Surrogate-model predictions

{"compound": "Cc Cu2GeSe3(010) on Fd-3m Si(110)", "method": "ML-r2SCAN+rVV10", "separation work [J m-2]": 2.18}
{"compound": "P-3m1 Sb2Te(0001) on Imm2 Cu2SnTe3(101)", "method": "ML-r2SCAN+rVV10", "separation work [J m-2]": 0.5}